Estimates for ideal, clean interfaces

Q: What does surrogate r2SCAN+rVV10 give for tetragonal Mn3Ga (001)/L21 Co2MnAl (100)?
A: The work of separation per unit area is 5 J/m^2.

Q: What does surrogate r2SCAN+rVV10 give for tetragonal HfH2 (112)/rhombohedral SbI3 (10-11) (remark: this method failed a lab check: work of separation)?
A: The work of separation per unit area is 1.34 J/m^2.

Task: estimate the surrogate r2SCAN+rVV10 result for monoclinic Ni3Sn4 (20-1)/tetragonal Ta3B2 (110).
Answer: work of separation per unit area 3.56 J/m^2

Task: estimate the surrogate r2SCAN+rVV10 result for cubic MgS (100)/orthorhombic TcP3 (100).
Answer: work of separation per unit area 0.45 J/m^2

Q: What does surrogate r2SCAN+rVV10 give for antiperovskite Ti3InN (100)/rhombohedral Cs2O (10-14) (remark: this method failed a lab check: work of separation)?
A: The work of separation per unit area is 1.51 J/m^2.

Task: estimate the surrogate r2SCAN+rVV10 result for monoclinic Ni3Sn4 (001)/cubic SrPd2 (100).
Answer: work of separation per unit area 2.46 J/m^2

Task: estimate the surrogate r2SCAN+rVV10 result for tetragonal TiAl (001)/tetragonal NbAs (103).
Answer: work of separation per unit area 4.08 J/m^2

Task: estimate the surrogate r2SCAN+rVV10 result for Chevrel-phase Mo3Te4 (10-11)/cubic TaN (100).
Answer: work of separation per unit area 1.38 J/m^2

Q: What does surrogate r2SCAN+rVV10 give for CsCl-type ThTe (111)/β-Ta2N (10-10)?
A: The work of separation per unit area is 2.99 J/m^2.

Task: estimate the surrogate r2SCAN+rVV10 result for orthorhombic Ru5Si3 (110)/tetragonal CdSiAs2 (110) (remark: this method failed a lab check: work of separation).
Answer: work of separation per unit area 2.73 J/m^2

Q: What does surrogate r2SCAN+rVV10 give for rhombohedral NiS (02-21)/cubic V3Sb (110)?
A: The work of separation per unit area is 4.68 J/m^2.

Q: What does surrogate r2SCAN+rVV10 give for La(111) on B-ended NbB2(0001) (aluminium diboride structure) (remark: this method has passed no lab check, and failed one on pairs that react)?
A: The interface separation energy is 4.02 J/m^2.

Task: estimate the surrogate r2SCAN+rVV10 result for hexagonal Zr (0001)/tetragonal AgAlSe2 (103) (remark: this method failed a lab check: work of separation).
Answer: work of separation per unit area 2.5 J/m^2

Q: What does surrogate r2SCAN+rVV10 give for CsCl-type YbIn (110)/rhombohedral Al2O3 (01-12) (remark: this method failed a lab check: work of separation)?
A: The work of separation per unit area is 1.2 J/m^2.

Task: estimate the surrogate r2SCAN+rVV10 result for tetragonal Ca4Sb2O (001)/cubic BaSe (100).
Answer: work of separation per unit area 0.99 J/m^2

Q: What does surrogate r2SCAN+rVV10 give for fcc Cu (100)/zircon-type HfSiO4 (101) (remark: this method failed a lab check: work of separation)?
A: The work of separation per unit area is 1.16 J/m^2.

Task: estimate the surrogate r2SCAN+rVV10 result for rock-salt NdSb (100)/cubic ScAl3 (100).
Answer: work of separation per unit area 1.32 J/m^2

Q: What does surrogate r2SCAN+rVV10 give for P-6m2 MoP(10-10) on I-42d CdGeAs2(110) (remark: this method failed a lab check: work of separation)?
A: The work of separation per unit area is 1.09 J/m^2.

Task: estimate the surrogate r2SCAN+rVV10 result for Pnma PdGe(101) on Cmcm NbB(111).
Answer: work of separation per unit area 3.26 J/m^2

Task: estimate the surrogate r2SCAN+rVV10 result for tetragonal BaTiO3 (110)/tetragonal Ba2SnO4 (001).
Answer: work of separation per unit area 0.66 J/m^2

Q: What does surrogate r2SCAN+rVV10 give for Pnma ZrGe(001) on Fm-3m Ir(110)?
A: The work of separation per unit area is 4.17 J/m^2.

Task: estimate the surrogate r2SCAN+rVV10 result for cubic LaMg (110)/tetragonal PaAs2 (001).
Answer: work of separation per unit area 1.78 J/m^2

Q: What does surrogate r2SCAN+rVV10 give for P63/mmc C(0001) on P63mc CuI(0001)B (remark: this method failed a lab check: work of separation)?
A: The work of separation per unit area is 0.22 J/m^2.

Task: estimate the surrogate r2SCAN+rVV10 result for Pm-3n Nb3Sn(111) on I4/mmm TiGa3(101).
Answer: work of separation per unit area 3.57 J/m^2

Task: estimate the surrogate r2SCAN+rVV10 result for cubic SiGe (110)/cubic Ba2MgWO6 (100).
Answer: work of separation per unit area 1.15 J/m^2

Task: estimate the surrogate r2SCAN+rVV10 result for orthorhombic Pt2Ge3 (100)/orthorhombic RuSb2 (110) (remark: this method failed a lab check: work of separation).
Answer: work of separation per unit area 1.63 J/m^2

Q: What does surrogate r2SCAN+rVV10 give for cubic Rb2TeCl6 (100)/rhombohedral RbSmS2 (0001)?
A: The work of separation per unit area is 0.47 J/m^2.

Q: What does surrogate r2SCAN+rVV10 give for fcc Th (111)/monoclinic Nb6C5 (110)?
A: The work of separation per unit area is 3.29 J/m^2.

Task: estimate the surrogate r2SCAN+rVV10 result for monoclinic CoGe (100)/orthorhombic Rb2PtS2 (001) (remark: this method failed a lab check: work of separation).
Answer: work of separation per unit area 0.56 J/m^2

Task: estimate the surrogate r2SCAN+rVV10 result for hexagonal Al5C3N (0001)/fluorite ThO2 (111).
Answer: work of separation per unit area 0.77 J/m^2

Q: What does surrogate r2SCAN+rVV10 give for Pm-3m Ti3InN(100) on P63/mmc Zr(10-11)?
A: The work of separation per unit area is 3.75 J/m^2.

Task: estimate the surrogate r2SCAN+rVV10 result for Be(0001) on Al-ended LiAlO2(101) (γ-LiAlO2 structure) (remark: this method failed a lab check: a work of adhesion's change between two substrates).
Answer: interface separation energy 1.12 J/m^2